Approximate values: calculated results with some random noise added.

Applied to a Mo Σ3(111) grain boundary with a vacancy at the tight site, approximate LDA (Quantum ESPRESSO, on a learned potential's structure) gives the per-defect segregation energy as about -2.96 eV.
Using approximate LDA (VASP, on a learned potential's structure, mesh ang: 32), we find that the per-defect segregation energy for a Σ27(115) grain boundary in Rh with P in hole 1 is about -2.1 eV.
For a (10-12) grain boundary in Ru with O in hole 1 and O in hole 3, the approximate r2SCAN meta-GGA per-defect segregation energy is about -2.01 eV.
For a Σ13(510) molybdenum grain boundary with sulfur replacing the host atom at the large-volume site, we find the approximate r²SCAN (VASP, on a learned potential's structure, coarse mesh) per-defect segregation energy to be -0.84 eV.
For reference, the approximate HSE06 (Ansatz, on a learned potential's structure, coarse mesh) per-defect segregation energy for the Cu Σ5(210) GB with interstitial C (site 1) in a 2× supercell is -1.0 eV.
When a Σ9(221) grain boundary in Rh with S in hole 1 is treated with approximate r²SCAN (Ansatz, on a learned potential's structure, mesh ang: 32), the per-defect segregation energy is about -1.17 eV.
In approximate LDA (VASP, on a learned potential's structure), the per-defect segregation energy associated with a Σ11(113) grain boundary in Ir with P for its roomy atom is -1.5 eV.
At the approximate r²SCAN (Ansatz, relaxing) level, the per-defect segregation energy for the Ru grain boundary on (10-13) with its loosely packed Ru atom replaced by O is 0.14 eV.
For reference, the approximate r²SCAN (Ansatz, on a learned potential's structure, mesh ang: 32) per-defect segregation energy for a (10-13) grain boundary in Ru with S for its tight atom is -0.83 eV.
This section concerns the Ir Σ5(210) STGB with S_Ir at the loose site, whose per-defect segregation energy in approximate r²SCAN (VASP, on a learned potential's structure, grain ang: 14, mesh ang: 32, relaxed ang: 10) is -2.4 eV.
Q: What is the approximate r2SCAN meta-GGA per-defect segregation energy for a Σ3 (110) twist boundary in copper with sulfur replacing the host atom at the large-volume site? A: about -0.8 eV.
As for a Σ = 11 (332) grain boundary in copper modeled in a 2-fold cell with an interstitial carbon impurity at site 1, the per-defect segregation energy with approximate r²SCAN (Ansatz, on a learned potential's structure, mesh ang: 32) comes out at -0.74 eV.
If you need the per-defect segregation energy for a 2-fold supercell of the Σ5(210) boundary in Ir with H segregated interstitially at positions 1 and 2, approximate r²SCAN (VASP, on a learned potential's structure, coarse mesh) gives about -0.28 eV.
The approximate LDA (VASP, on a learned potential's structure, mesh ang: 32) prediction for the per-defect segregation energy of a (10-11) grain boundary in Ru with P in hole 2 is about 0.32 eV.
Modelling the Ru grain boundary on (10-15) with its loosely packed Ru atom replaced by S with approximate r²SCAN (VASP, on a learned potential's structure, cutoff ev: 450, mesh ang: 32, semicore: True), one finds that the per-defect segregation energy is -1.46 eV.
In this work, the per-defect segregation energy for the Mo Σ5(210) grain boundary with S at interstitial site 1 at the approximate r2SCAN meta-GGA level is -2.99 eV.
Turning to a Σ13(134) grain boundary in Mo with its tight atom taken out, in a 2-fold cell, the approximate HSE06 (Ansatz, on a learned potential's structure, coarse mesh) per-defect segregation energy amounts to -0.21 eV.
